Predictions of a model fitted to DFT for materials that may not exist (not first-principles results):

Calculations on β-Ga₀.₅Al₁.₅O₃/β-Ga₂O₃, (001) orientation, at the in-plane lattice constant of β-Al₁.₂₅In₀.₂₅Ga₀.₅O₃ with an ML model of a dielectric-dependent hybrid + SOC (remark: this method failed a lab check) yield a band offset CBM(β-Ga₂O₃) − CBM(β-Al₁.₅Ga₀.₅O₃) of -1.34 eV.

With an ML model of a dielectric-dependent hybrid + SOC, we obtain for NaNb₀.₇₅Ta₀.₂₅O₃/KNbO₃, (001) orientation, at the in-plane lattice constant of AgTa₀.₂₅Nb₀.₇₅O₃ (remark: this method failed a lab check) a band offset CBM(KNbO₃) − CBM(NaTa₀.₂₅Nb₀.₇₅O₃) of -0.47 eV.

With an ML model of a dielectric-dependent hybrid + SOC, we obtain for NaNbO₃/CaSnO₃, (001) orientation, at the in-plane lattice constant of SrTiO₃ (remark: this method failed a lab check) a band offset CBM(CaSnO₃) − CBM(NaNbO₃) of 1.10 eV.

With an ML model of a dielectric-dependent hybrid + SOC, we obtain for K₀.₅Na₀.₅Ta₀.₅Nb₀.₅O₃/BaTi₀.₇₅Sn₀.₂₅O₃, (001) orientation, at the in-plane lattice constant of PrScO₃ (remark: this method failed a lab check) a band offset CBM(BaSn₀.₂₅Ti₀.₇₅O₃) − CBM(K₀.₅Na₀.₅Ta₀.₅Nb₀.₅O₃) of 0.12 eV.

With an ML model of a dielectric-dependent hybrid + SOC, we obtain for β-AlGaO₃/β-Ga₀.₅Al₁.₅O₃, (2̄01) orientation, at the in-plane lattice constant of β-Al₁.₂₅In₀.₂₅Ga₀.₅O₃ (remark: this method failed a lab check) a band offset CBM(β-Al₁.₅Ga₀.₅O₃) − CBM(β-AlGaO₃) of 0.39 eV.

Calculations on β-Ga₁.₂₅Al₀.₇₅O₃/β-Al₁.₂₅In₀.₂₅Ga₀.₅O₃, (010) orientation, at the in-plane lattice constant of β-Al₀.₂₅In₀.₂₅Ga₁.₅O₃ with an ML model of a dielectric-dependent hybrid + SOC (remark: this method failed a lab check) yield a band offset CBM(β-Al₁.₂₅In₀.₂₅Ga₀.₅O₃) − CBM(β-Al₀.₇₅Ga₁.₂₅O₃) of 0.00 eV.

With an ML model of a dielectric-dependent hybrid + SOC, we obtain for PbTi₀.₅Sn₀.₅O₃/BaHf₀.₂₅Zr₀.₇₅O₃, (001) orientation, at the in-plane lattice constant of LaScO₃ (remark: this method failed a lab check) a band offset CBM(BaZr₀.₇₅Hf₀.₂₅O₃) − CBM(PbSn₀.₅Ti₀.₅O₃) of 1.18 eV.

With an ML model of a dielectric-dependent hybrid + SOC, we obtain for KNb₀.₅Ta₀.₅O₃/BaTiO₃, (001) orientation, at the in-plane lattice constant of KTaO₃ (remark: this method failed a lab check) a band offset CBM(BaTiO₃) − CBM(KTa₀.₅Nb₀.₅O₃) of 0.17 eV.

Calculations on β-AlGa₀.₇₅In₀.₂₅O₃/β-Ga₀.₅Al₁.₅O₃, (010) orientation, at the in-plane lattice constant of β-Ga₂O₃ with an ML model of a dielectric-dependent hybrid + SOC (remark: this method failed a lab check) yield a band offset CBM(β-Al₁.₅Ga₀.₅O₃) − CBM(β-AlIn₀.₂₅Ga₀.₇₅O₃) of 0.85 eV.

Calculations on β-Al0.25In0.5Ga1.25O3/β-In0.25Ga1.75O3 on β-Al1.25In0.5Ga0.25O3(010) with an ML model of a dielectric-dependent hybrid + SOC (remark: this method failed a lab check) yield a band offset CBM(β-In₀.₂₅Ga₁.₇₅O₃) − CBM(β-Al₀.₂₅In₀.₅Ga₁.₂₅O₃) of 0.06 eV.

Calculations on β-Ga₁.₂₅Al₀.₇₅O₃/β-Ga₁.₇₅In₀.₂₅O₃, (010) orientation, at the in-plane lattice constant of β-Al₁.₅Ga₀.₅O₃ with an ML model of a dielectric-dependent hybrid + SOC (remark: this method failed a lab check) yield a band offset CBM(β-In₀.₂₅Ga₁.₇₅O₃) − CBM(β-Al₀.₇₅Ga₁.₂₅O₃) of -1.15 eV.

Calculations on β-Ga₁.₇₅In₀.₂₅O₃/β-Ga₁.₂₅Al₀.₇₅O₃, (2̄01) orientation, at the in-plane lattice constant of β-Al₁.₅In₀.₅O₃ with an ML model of a dielectric-dependent hybrid + SOC (remark: this method failed a lab check) yield a band offset CBM(β-Al₀.₇₅Ga₁.₂₅O₃) − CBM(β-In₀.₂₅Ga₁.₇₅O₃) of 0.59 eV.

With an ML model of a dielectric-dependent hybrid + SOC, we obtain for NaTaO₃/Pb₀.₅Ca₀.₅ZrO₃, (001) orientation, at the in-plane lattice constant of LSAT (remark: this method failed a lab check) a band offset CBM(Ca₀.₅Pb₀.₅ZrO₃) − CBM(NaTaO₃) of 1.25 eV.

With an ML model of a dielectric-dependent hybrid + SOC, we obtain for AgNb₀.₇₅Ta₀.₂₅O₃/Pb₀.₅Sr₀.₅HfO₃, (001) orientation, at the in-plane lattice constant of Sr₀.₅Pb₀.₅TiO₃ (remark: this method failed a lab check) a band offset CBM(Sr₀.₅Pb₀.₅HfO₃) − CBM(AgTa₀.₂₅Nb₀.₇₅O₃) of 1.75 eV.

Calculations on CaSnO₃/Ca₀.₅Sr₀.₅TiO₃, (001) orientation, at the in-plane lattice constant of PbHfO₃ with an ML model of a dielectric-dependent hybrid + SOC (remark: this method failed a lab check) yield a band offset CBM(Sr₀.₅Ca₀.₅TiO₃) − CBM(CaSnO₃) of -0.08 eV.

With an ML model of a dielectric-dependent hybrid + SOC, we obtain for Sr0.5Ca0.5SnO3/BaSn0.25Ti0.75O3 on NdGaO3(001) (remark: this method failed a lab check) a band offset CBM(BaSn₀.₂₅Ti₀.₇₅O₃) − CBM(Sr₀.₅Ca₀.₅SnO₃) of -0.78 eV.

With an ML model of a dielectric-dependent hybrid + SOC, we obtain for KNbO₃/K₀.₅Na₀.₅Ta₀.₅Nb₀.₅O₃, (001) orientation, at the in-plane lattice constant of BiYO₃ (remark: this method failed a lab check) a band offset CBM(K₀.₅Na₀.₅Ta₀.₅Nb₀.₅O₃) − CBM(KNbO₃) of 0.27 eV.

Calculations on PbTiO₃/Pb₀.₅Sr₀.₅TiO₃, (001) orientation, at the in-plane lattice constant of BaZr₀.₂₅Ge₀.₇₅O₃ with an ML model of a dielectric-dependent hybrid + SOC (remark: this method failed a lab check) yield a band offset CBM(Sr₀.₅Pb₀.₅TiO₃) − CBM(PbTiO₃) of 0.12 eV.

Calculations on NaTaO₃/KNbO₃, (001) orientation, at the in-plane lattice constant of Ba₀.₅Sr₀.₅Sn₀.₂₅Ge₀.₇₅O₃ with an ML model of a dielectric-dependent hybrid + SOC (remark: this method failed a lab check) yield a band offset CBM(KNbO₃) − CBM(NaTaO₃) of -1.11 eV.

With an ML model of a dielectric-dependent hybrid + SOC, we obtain for β-Ga₁.₅Al₀.₅O₃/β-Al₀.₂₅In₀.₂₅Ga₁.₅O₃, (010) orientation, at the in-plane lattice constant of β-Al₁.₂₅In₀.₂₅Ga₀.₅O₃ (remark: this method failed a lab check) a band offset CBM(β-Al₀.₂₅In₀.₂₅Ga₁.₅O₃) − CBM(β-Al₀.₅Ga₁.₅O₃) of -0.53 eV.

With an ML model of a dielectric-dependent hybrid + SOC, we obtain for Pb₀.₅Ba₀.₅SnO₃/LaLu₀.₅Al₀.₅O₃, (001) orientation, at the in-plane lattice constant of BaSnO₃ (remark: this method failed a lab check) a band offset CBM(LaAl₀.₅Lu₀.₅O₃) − CBM(Ba₀.₅Pb₀.₅SnO₃) of 3.61 eV.

Calculations on β-AlGa₀.₅In₀.₅O₃/β-Al₁.₅In₀.₂₅Ga₀.₂₅O₃, (001) orientation, at the in-plane lattice constant of β-Ga₂O₃ with an ML model of a dielectric-dependent hybrid + SOC (remark: this method failed a lab check) yield a band offset CBM(β-Al₁.₅In₀.₂₅Ga₀.₂₅O₃) − CBM(β-AlIn₀.₅Ga₀.₅O₃) of 0.75 eV.

With an ML model of a dielectric-dependent hybrid + SOC, we obtain for Sr0.5Pb0.5SnO3/Sr0.5Ca0.5Zr0.25Sn0.75O3 on SrTiO3(001) (remark: this method failed a lab check) a band offset CBM(Sr₀.₅Ca₀.₅Zr₀.₂₅Sn₀.₇₅O₃) − CBM(Sr₀.₅Pb₀.₅SnO₃) of 1.10 eV.

With an ML model of a dielectric-dependent hybrid + SOC, we obtain for KTaO3/SrZr0.25Sn0.75O3 on LaInO3(001) (remark: this method failed a lab check) a band offset CBM(SrZr₀.₂₅Sn₀.₇₅O₃) − CBM(KTaO₃) of 1.09 eV.

Calculations on Ca₀.₅Sr₀.₅SnO₃/BaSn₀.₂₅Zr₀.₇₅O₃, (001) orientation, at the in-plane lattice constant of YSc₀.₂₅In₀.₇₅O₃ with an ML model of a dielectric-dependent hybrid + SOC (remark: this method failed a lab check) yield a band offset CBM(BaZr₀.₇₅Sn₀.₂₅O₃) − CBM(Sr₀.₅Ca₀.₅SnO₃) of 1.47 eV.

Calculations on KNbO₃/Ca₀.₅Sr₀.₅ZrO₃, (001) orientation, at the in-plane lattice constant of Ba₀.₅Pb₀.₅Hf₀.₇₅Sn₀.₂₅O₃ with an ML model of a dielectric-dependent hybrid + SOC (remark: this method failed a lab check) yield a band offset CBM(Sr₀.₅Ca₀.₅ZrO₃) − CBM(KNbO₃) of 2.49 eV.

Calculations on β-Al₀.₂₅In₀.₅Ga₁.₂₅O₃/β-Ga₂O₃, (010) orientation, at the in-plane lattice constant of β-Al₁.₅In₀.₂₅Ga₀.₂₅O₃ with an ML model of a dielectric-dependent hybrid + SOC (remark: this method failed a lab check) yield a band offset CBM(β-Ga₂O₃) − CBM(β-Al₀.₂₅In₀.₅Ga₁.₂₅O₃) of 0.36 eV.

With an ML model of a dielectric-dependent hybrid + SOC, we obtain for β-Ga₀.₅Al₁.₅O₃/β-In₀.₂₅Al₀.₇₅GaO₃, (001) orientation, at the in-plane lattice constant of β-Al₁.₅In₀.₂₅Ga₀.₂₅O₃ (remark: this method failed a lab check) a band offset CBM(β-Al₀.₇₅In₀.₂₅GaO₃) − CBM(β-Al₁.₅Ga₀.₅O₃) of -0.92 eV.

With an ML model of a dielectric-dependent hybrid + SOC, we obtain for PbTiO3/Ba0.5Ca0.5SnO3 on Ba0.5Pb0.5TiO3(001) (remark: this method failed a lab check) a band offset CBM(Ba₀.₅Ca₀.₅SnO₃) − CBM(PbTiO₃) of 0.04 eV.

Calculations on Y0.5Bi0.5ScO3/NaTa0.5Sb0.5O3 on PbSnO3(001) with an ML model of a dielectric-dependent hybrid + SOC (remark: this method failed a lab check) yield a band offset CBM(NaTa₀.₅Sb₀.₅O₃) − CBM(Y₀.₅Bi₀.₅ScO₃) of -0.62 eV.

Calculations on β-Al₁.₅In₀.₂₅Ga₀.₂₅O₃/β-Al₀.₅In₀.₂₅Ga₁.₂₅O₃, (010) orientation, at the in-plane lattice constant of β-Al₀.₂₅In₀.₂₅Ga₁.₅O₃ with an ML model of a dielectric-dependent hybrid + SOC (remark: this method failed a lab check) yield a band offset CBM(β-Al₀.₅In₀.₂₅Ga₁.₂₅O₃) − CBM(β-Al₁.₅In₀.₂₅Ga₀.₂₅O₃) of -0.71 eV.

With an ML model of a dielectric-dependent hybrid + SOC, we obtain for β-Y₁.₅Bi₀.₅O₃/β-Al₁.₂₅In₀.₂₅Ga₀.₅O₃, (010) orientation, at the in-plane lattice constant of β-Ga₂O₃ (remark: this method failed a lab check) a band offset CBM(β-Al₁.₂₅In₀.₂₅Ga₀.₅O₃) − CBM(β-Bi₀.₅Y₁.₅O₃) of 0.25 eV.